Machine-learning estimates, not calculations

At the surrogate r²SCAN+rVV10 level, the ZrTe$_{3}$(001) (P2$_{1}$/m)/NaCl(100) (Fm$\bar{3}$m) interface (remark: this method failed a lab check: work of separation) shows a W$_{sep}$ of 0.22 J/m2. According to surrogate r²SCAN+rVV10, the Ti$_{3}$AlN(100) (Pm$\bar{3}$m)/KAs(001) (P2$_{1}$2$_{1}$2$_{1}$) interface (remark: this method failed a lab check: work of separation) has a W$_{sep}$ of 0.66 J/m2. At the surrogate r²SCAN+rVV10 level, the Al(111) (Fm$\bar{3}$m)/LaCu$_{2}$(10$\bar{1}$1) (P6/mmm) interface shows a W$_{sep}$ of 2.23 J/m2. At the surrogate r²SCAN+rVV10 level, the YPd$_{3}$(111) (Pm$\bar{3}$m)/Pt$_{3}$Ge(101) (I4/mcm) interface shows a W$_{sep}$ of 3.48 J/m2. At the surrogate r²SCAN+rVV10 level, the Pt$_{3}$Ge$_{2}$(100) (Pnma)/Ca$_{3}$BiN(110) (Pm$\bar{3}$m) interface (remark: this method failed a lab check: work of separation) shows a W$_{sep}$ of 1.94 J/m2. According to surrogate r²SCAN+rVV10, I4/mcm Hf2Ge(211) on P63/mmc Lu(0001) has a W$_{sep}$ of 3.02 J/m2. According to surrogate r²SCAN+rVV10, I41md NbP(101) on Pmn21 Cu2MgSiS4(010) (remark: this method failed a lab check: work of separation) has a W$_{sep}$ of 1.09 J/m2. According to surrogate r²SCAN+rVV10, the HoHg(100) (Pm$\bar{3}$m)/ScN(100) (Fm$\bar{3}$m) interface (remark: this method failed a lab check: work of separation) has a W$_{sep}$ of 1.93 J/m2. At the surrogate r²SCAN+rVV10 level, the TiC(100) (Fm$\bar{3}$m)/CuSe$_{2}$(101) (Pnnm) interface shows a W$_{sep}$ of 1.11 J/m2. According to surrogate r²SCAN+rVV10, the Cr$_{3}$Si(100) (Pm$\bar{3}$n)/Sb$_{2}$Te$_{3}$(0001) (R$\bar{3}$m) interface (remark: this method failed a lab check: work of separation) has a W$_{sep}$ of 2.02 J/m2. According to surrogate r²SCAN+rVV10, the Mo$_{2}$N(101) (I4$_{1}$/amd)/Fe$_{2}$B(211) (I4/mcm) interface has a W$_{sep}$ of 5.1 J/m2. According to surrogate r²SCAN+rVV10, P63/mmc Mo2GaC(0001) on I4/mcm V5Si3(101) has a W$_{sep}$ of 5.07 J/m2. According to surrogate r²SCAN+rVV10, the YSi$_{2}$(10$\bar{1}$0) (P6/mmm)/La$_{3}$TaO$_{7}$(001) (Cmcm) interface (remark: this method failed a lab check: work of separation) has a W$_{sep}$ of 1.06 J/m2. According to surrogate r²SCAN+rVV10, the NbAs$_{2}$(001) (C2/m)/CaAg(001) (Cmcm) interface has a W$_{sep}$ of 2.42 J/m2. According to surrogate r²SCAN+rVV10, the Pa(101) (I4/mmm)/Nb$_{5}$Te$_{4}$(100) (I4/m) interface has a W$_{sep}$ of 1.8 J/m2. According to surrogate r²SCAN+rVV10, Pm-3m Ni3Si(110) on Pm-3m TiTc(110) has a W$_{sep}$ of 4.89 J/m2. At the surrogate r²SCAN+rVV10 level, the LaCuO$_{3}$(01$\bar{1}$2) (R$\bar{3}$c)/ZnS(100) (F$\bar{4}$3m) interface (remark: this method failed a lab check: work of separation) shows a W$_{sep}$ of 1.41 J/m2. At the surrogate r²SCAN+rVV10 level, the Ni$_{2}$In$_{3}$(01$\bar{1}$1) (P$\bar{3}$m1)/Nb$_{3}$S$_{4}$(11$\bar{2}$0) (P6$_{3}$/m) interface shows a W$_{sep}$ of 1.09 J/m2. According to surrogate r²SCAN+rVV10, the Mg(0001) (P6$_{3}$/mmc)/Ta$_{3}$AlC$_{2}$(0001) (P6$_{3}$/mmc) interface has a W$_{sep}$ of 3.42 J/m2. According to surrogate r²SCAN+rVV10, the LaGa$_{2}$(0001) (P6/mmm)/CuTe(001) (Pmmn) interface has a W$_{sep}$ of 1.79 J/m2. At the surrogate r²SCAN+rVV10 level, the TaB$_{2}$(10$\bar{1}$1) (P6/mmm)/NbIr(101) (P4/mmm) interface shows a W$_{sep}$ of 3.79 J/m2. According to surrogate r²SCAN+rVV10, the HoTl(110) (Pm$\bar{3}$m)/BaI$_{2}$(001) (Pnma) interface (remark: this method failed a lab check: work of separation) has a W$_{sep}$ of 0.61 J/m2. At the surrogate r²SCAN+rVV10 level, Co(0001) on NaTaO3(010) (orthorhombic perovskite structure) (remark: this method failed a lab check: a work of adhesion's change between two substrates) shows a W$_{sep}$ of 0.55 J/m2. At the surrogate r²SCAN+rVV10 level, the TaB(111) (Cmcm)/CdAs$_{2}$O$_{6}$(10$\bar{1}$2) (P$\bar{3}$1m) interface (remark: this method failed a lab check: work of separation) shows a W$_{sep}$ of 2.68 J/m2. According to surrogate r²SCAN+rVV10, the Ag(100) (Fm$\bar{3}$m)/SrSnO$_{3}$(010) (Pnma) interface (remark: this method failed a lab check: work of separation) has a W$_{sep}$ of 1.3 J/m2. According to surrogate r²SCAN+rVV10, the ZrMo$_{2}$(100) (Fd$\bar{3}$m)/MoSi$_{2}$(110) (I4/mmm) interface has a W$_{sep}$ of 4.03 J/m2. According to surrogate r²SCAN+rVV10, the KNbO$_{3}$(100) (Amm2)/Sr$_{3}$P$_{4}$(100) (Fdd2) interface has a W$_{sep}$ of 0.46 J/m2. At the surrogate r²SCAN+rVV10 level, the In(001) (I4/mmm)/PtIn$_{2}$(111) (Fm$\bar{3}$m) interface shows a W$_{sep}$ of 1.28 J/m2. According to surrogate r²SCAN+rVV10, the LaRh$_{2}$(110) (Fd$\bar{3}$m)/LuNiSb(110) (F$\bar{4}$3m) interface (remark: this method failed a lab check: work of separation) has a W$_{sep}$ of 2.6 J/m2. According to surrogate r²SCAN+rVV10, Pd(111) on top of N-terminated ε-Fe2N-type Ta$_{2}$N(11$\bar{2}$1) (remark: this method has passed no lab check, and failed one on pairs that react) has a W$_{sep}$ of 3.01 J/m2. According to surrogate r²SCAN+rVV10, P42/mnm TaO2(101) on R-3m B13C2(01-12) has a W$_{sep}$ of 3.56 J/m2. According to surrogate r²SCAN+rVV10, I41/amd Sn(101) on Cmcm TaB(010) has a W$_{sep}$ of 3.38 J/m2.